Please note that all values here are machine-learned estimates of the indicated method's results, not actual calculations or measurements. Some random noise has been added.

Here the binding energy (positive if they attract) (between neutral defects) for the Sb_S–H_S center in 2H-MoS2 (P6_3/mmc) is given by estimated hybrid DFT (HSE06) as 0.4 eV.
For the Pd_i–S_O complex in cubic yttrium(III) oxide (Ia-3), the binding energy (positive if they attract) (between neutral defects) expected from estimated hybrid DFT (HSE06) is 0.9 eV.
With estimated hybrid DFT (HSE06), the binding energy (positive if they attract) (between neutral defects) for the H-Mn pair (H_{S}–Mn_{Zn}) in zincblende ZnS is about 2.1 eV.
As for Se on N's site next to interstitial Nb in h-BN (P63/mmc), the pairing energy (energy cost of separating the pair) for neutral pair from neutral constituents with estimated hybrid DFT (HSE06) comes out at about 1.0 eV.
What does estimated hybrid DFT (HSE06) give for the binding energy (positive if bound) for neutral pair from neutral constituents of a Sᵢ-V_O pair in bixbyite diindium trioxide? 4.68 eV.
The estimated hybrid DFT (HSE06) value of the binding energy of the complex (neutral defects, energy cost of separating the pair) for As on Zn's site next to interstitial Pd in zinc-blende ZnSe (F-43m) is 1.79 eV.
For the defect-pair binding energy (all species neutral, positive for attraction) of the In-on-Te substitution and a single vanadium atom replacing Te in adjacent positions in the ML MoTe₂ lattice, estimated hybrid DFT (HSE06) yields 0.9 eV.
